Learned estimates of DFT results for materials that may not exist (not calculations).

* Ga2MgTe2Se2 in #164: ML-r2SCAN+rVV10 estimated electronic band gap 1.09 eV
* Ir2Ca2Si2B in #10: ML-DFT-r2SCAN shear modulus G 57 GPa
* AuHf in #129: ML-DFT-r2SCAN (remark: without LO-TO splitting) highest Γ-point phonon frequency 167 cm^-1
* amorphous As64Ti36 oxynitride with 21% N: ML-DFT-HSE06 (remark: a learned potential made the glass) estimated Eg including tail states 3.01 eV
* Rh4FeNiS8 in #216, paired Ni-on-Fe and Fe-on-Ni antisites, charge: 0: ML-DFT-r2SCAN swap energy ΔE_swap for two nearby atoms 0.12 eV
* PdFe3P (001) in #51: ML-DFT-r2SCAN r²SCAN ΔE_ads(H) -0.37 eV
* CaB6 in #70, Ca vacancy (V_Ca) diffusion, ion charge: 2, path: the easiest: ML-r2SCAN on a learned potential's paths E_mig 2.21 eV
* Nb2MnCo3 in P63/mmc: ML-DFT-r2SCAN shear modulus G 80 GPa
* a-SiO2/a-HfO2 (oxide layer: 50% Ba + 50% Lu, 10.9×10¹⁴ cations/cm²): ML-DFT-r2SCAN (remark: a learned potential made the glass; this method failed a lab check; the HfO2 is largely crystalline) ΔVT -0.869 V
* tungsten sulfoselenide in #164, Nb on the W site (NbW), at the allowed chemical potentials that minimize its formation energy: ML-r2SCAN+rVV10 with HSE06 band edges (remark: further charges may be stable) formation energy with the Fermi level at midgap -0.44 eV
* HgSiO3 in #31: ML-r2SCAN+U compression modulus 71 GPa
* C10H14N3KO5S in #2: ML-r2SCAN+rVV10 hole effective mass mp* 13.8 m_e